Task: estimate the ML-r2SCAN+U and HSE06 result for PbCdCoO₄ (space group Imma).
Answer: high-frequency dielectric constant ε_∞ 4.84

Task: estimate the ML-DFT-HSE06 result for CaV10O15 (space group Cmce).
Answer: high-frequency dielectric constant ε_∞ 7.02

Q: What does ML-DFT-r2SCAN give for Cu₂LiNbTe₄ (space group P4̄2m)?
A: The electronic contribution to the dielectric constant from r2SCAN is 7.32.

Q: What does ML-DFT-r2SCAN give for PaO₂Br (space group Cmcm)?
A: The high-frequency dielectric constant ε_∞ is 4.55.

Task: estimate the ML-r2SCAN and r2SCAN+rVV10 result for BeIn₂TeSeS₂ (space group P1̄).
Answer: high-frequency dielectric constant ε_∞ 6.62

Q: What does ML-DFT-r2SCAN give for Sr₄PNO (space group Pnma)?
A: The high-frequency dielectric constant ε_∞ is 5.96.

Q: What does ML-r2SCAN+U+rVV10 and HSE06 give for CdCo(AsO₄)(OH) (space group Pnma)?
A: The high-frequency dielectric constant ε_∞ is 3.34.

Q: What does ML-DFT-r2SCAN give for CuGeF₆ (space group Cc)?
A: The high-frequency dielectric constant ε_∞ is 2.49.

Q: What does ML-DFT-HSE06 give for TlCuHfS₃ (space group P2₁/m)?
A: The high-frequency dielectric constant ε_∞ is 7.34.

Task: estimate the ML-DFT-HSE06 result for NiAu₂GeO₄ (space group P2/m).
Answer: high-frequency dielectric constant ε_∞ 6.81

Q: What does ML-DFT-r2SCAN give for LaCuMgS₃ (space group Cmcm)?
A: The electronic contribution to the dielectric constant from r2SCAN is 6.91.

Q: What does ML-DFT-HSE06 give for Pb₂Sb₂Si₂O₉ (space group P2₁/c)?
A: The high-frequency dielectric constant ε_∞ is 3.93.

Task: estimate the ML-DFT-HSE06 result for ZnFeCa₂F₈ (space group P1̄).
Answer: high-frequency dielectric constant ε_∞ 2.21

Task: estimate the ML-DFT-r2SCAN result for MgSnO3 (space group P21/c).
Answer: high-frequency dielectric constant ε_∞ 3.68

Task: estimate the ML-DFT-r2SCAN result for BaSr₂Be₆N₆ (space group P4̄).
Answer: high-frequency dielectric constant ε_∞ 5.06

Q: What does ML-r2SCAN and r2SCAN+rVV10 give for LiAg₂SbS₄ (space group I4̄2m)?
A: The high-frequency dielectric constant ε_∞ is 6.44.

Task: estimate the ML-DFT-r2SCAN result for Y3Ga5O12 (space group Ia-3d).
Answer: high-frequency dielectric constant ε_∞ 3.83

Q: What does ML-DFT-HSE06 give for Ir4Cl3O4F (space group C2/c)?
A: The high-frequency dielectric constant ε_∞ is 6.19.

Task: estimate the ML-DFT-HSE06 result for Tb3AlCrIn3S12 (space group Pmma).
Answer: high-frequency dielectric constant ε_∞ 7.06

Task: estimate the ML-DFT-HSE06 result for Li3Lu4ClF16 (space group P21/c).
Answer: high-frequency dielectric constant ε_∞ 2.29

Q: What does ML-DFT-r2SCAN give for NaAlO₂ (space group P6₃/mmc)?
A: The electronic contribution to the dielectric constant from r2SCAN is 2.84.

Task: estimate the ML-r2SCAN+rVV10 and HSE06 result for Sc₂MnCd₃Te₅Se₂ (space group P1̄).
Answer: high-frequency dielectric constant ε_∞ 8.1

Q: What does ML-r2SCANh give for Hf₆Nb₂O₁₇ (space group C2)?
A: The high-frequency dielectric constant ε_∞ is 4.76.

Q: What does ML-DFT-HSE06 give for SrCo₄O₈ (space group F222)?
A: The high-frequency dielectric constant ε_∞ is 5.67.